The numbers that follow are not calculations or measurements: all are machine-learned estimates of what the specified method would give. Some random noise has been added.

For the (F_O + Zr_i) complex in tetragonal O3SrTi (I4/mcm), the complex binding energy for neutral defects (positive if bound) expected from surrogate HSE06 is about -0.4 eV.
Question: For a vacancy of Al next to interstitial Co in wurtzite AlN (P63mc), what is the pair binding energy for neutral defects (positive if bound) in surrogate HSE06? Answer: 8.49 eV.
Estimated binding energy of the complex (neutral pair from neutral constituents, energy cost of separating the pair) for Pd on Hf's site next to interstitial Hf in HfSiO4 (I41/amd) (surrogate HSE06): 10.8 eV.
Q: What is the surrogate HSE06 neutral-state binding energy for the 1NN complex of an adsorbed Co atom with the Nb-on-W substitution in 1L tungsten disulfide? A: 2.2 eV.
Applied to a vacancy of Hf next to Sb on Si's site in HfSiO4 (I41/amd), surrogate HSE06 gives the Eb (neutral defects, energy released on pairing) as 6.2 eV.
For a nearest-neighbor Na_Zn–S_O pair in zinc(II) oxide, we find the surrogate HSE06 binding energy E_b (neutral defects, energy released on pairing) to be 0.14 eV.
We report the surrogate HSE06 E_b (positive = bound) for neutral defects for a Pd–Si defect pair (Pd_Zr–Si_O) in baddeleyite (zirconia) as about 3.7 eV.
For the E$_b$ (neutral pair from neutral constituents, energy cost of separating the pair) for the Sb$_\text{Se}$-Cr$_\text{i}$ associate in 2H-WSe$_2$ (#194), the surrogate HSE06 value is 0.95 eV.
For a system consisting of the As–Mo complex (AsZn–MoZn) in zinc-blende ZnS (F4̄3m), the surrogate HSE06 pair binding energy (positive = bound) for neutral defects is 2.1 eV.
What does surrogate HSE06 give for the binding energy (positive if they attract) (between neutral defects) of the (V_S + Ru_W) complex in 2H-WS₂? 1.2 eV.
If you need the binding energy (positive if they attract) (between neutral defects) for palladium in an interstitial position complexed with platinum in an interstitial position in baddeleyite (zirconium(IV) oxide), surrogate HSE06 gives about 0.4 eV.
